# Properties predicted by machine learning for possibly hypothetical materials (not calculations)

compound	symmetry	theory	shear modulus [GPa]
monoclinic AuSmMgO4	C2/m	ML-r2SCAN meta-GGA	47.8